ML-r2SCAN+rVV10 gives Sc2SnSb (Cmcm) an estimated band gap of 0.0 eV. ML-r²SCAN predicts that Ca2ZrInNi2Ge5(010) surface (No. 44) has a specific surface energy of 0.9 J m-2. an ML model of the study of adsorption in HSE06+D4 (starting from r2SCAN+rVV10's structures) predicts that NaCu2(110) surface (No. 71) has a HSE06+D4 adsorption energy of hydrogen of -0.4 eV. ML-r2SCAN+rVV10 with HSE06 band edges predicts that an Al(111) coating on ilmenite-structured MgTiO3(0001) has a Schottky barrier to the conduction band of 0.9 eV.